{"compound": "Na₂TaNbTe₄", "space_group": "No. 59", "method": "ML-r2SCAN", "estimated band gap [eV]": 0.6}
{"compound": "Hf₂Co₂Cu", "space_group": "No. 71", "method": "ML-PBEsol", "estimated band gap [eV]": 0.0}
{"compound": "amorphous B₂₀Co₇₂Hf₈ alloy", "method": "ML-r2SCAN", "remark": "a learned potential made the glass", "formation energy [eV/atom]": -0.1}
{"compound": "largely disordered PbRh/a-HfSiO₄ gate stack, with 7 interfacial O atoms per nm²", "method": "ML-r2SCAN", "remark": "a learned potential made the glass; this method failed a lab check", "effective work function [eV]": 5.4}